# Values estimated by a neural network for known or invented materials (not first-principles results)

Ga5Sb3S3 (Pmm2) was studied in ML-r2SCAN+rVV10 and r2SCAN, where its highest infrared intensity among the vibrational modes equals 737 km/mol. Within ML-r2SCAN+U and PBEsol+U, Ni₂O₂·H₂O (P1̄) is found to have a highest infrared intensity among the vibrational modes of 954 km/mol.